1. PtMg6O8 (0 1 1) surface (Pmmm): ML-DFT-r2SCAN surface energy 1.5 J/m²
2. Dy9Se8F11 (0 0 1) surface (C2/m): ML-r2SCAN+rVV10 surface energy 0.7 J/m²
3. Ta2KO4 (0 1 0) surface (Pmmn): ML-DFT-r2SCAN surface energy 0.4 J/m²
4. inverse Heusler AlCoFe2 (1 1 1) surface: ML-DFT-r2SCAN surface energy 2.5 J/m²
5. Y3AsSe3O3 (10-17) surface (R3m): ML-r2SCAN+rVV10 surface energy 0.8 J/m²
6. Pt2RhTa (1 0 5) surface (Immm): ML-DFT-r2SCAN surface energy 2.3 J/m²
7. In2RhTa5 (2-1-12) surface (P31m): ML-DFT-PBEsol surface energy 2.2 J/m²
8. SrKAsO4 (2 1 0) surface (Pnma): ML-DFT-r2SCAN surface energy 0.6 J/m²